Predictions of a model fitted to DFT for possibly hypothetical materials:

crystal  space group  case  theory  remark  result
Pm-3m ThRh3(100) on Pm-3m CsBr(110), fit 2  -  -  ML-r²SCAN+rVV10 with HSE06 band edges  this method failed a lab check  n-type barrier height 2.0 eV
single-layer GaSe on a ZrN (100) electrode  -  -  ML-r²SCAN+rVV10  -  work of adhesion W_adh for rigid separation 1.2 J/m²
InGaBi2 intermetallic  C2/m  -  ML-hybrid DFT (HSE06)  -  estimated band gap 0.0 eV
K6Si2O7  P2_1/c  -  ML-DFT (r2SCAN)  -  E_form -2.4 eV/atom
TiSi/6H-SiC (000-1)  -  -  ML-DFT (r2SCAN)  -  γ_int 2.0 J/m²
interface of β-(AlxGa1−x)2O3 (x = 0.75) with β-Ga2O3 grown on β-AlIn0.25Ga0.75O3(010)  -  -  an ML model of a dielectric-dependent hybrid+SOC  this method failed a lab check  conduction band lineup (β-Ga2O3 measured from β-Al1.5Ga0.5O3) -1.5 eV
HfFeIrAl intermetallic  F-43m  hafnium vacancy (V_{Hf})  ML-hybrid DFT (HSE06)  further charges may be stable  (0/−) CTL above the VBM 0.2 eV
interface of NaTaxNb1−xO3 (x = 0.25) with SrTixGe1−xO3 (x = 0.75) grown on PbTiO3(001)  -  -  an ML model of a dielectric-dependent hybrid+SOC  this method failed a lab check  conduction band lineup (SrTi0.75Ge0.25O3 measured from NaTa0.25Nb0.75O3) 0.3 eV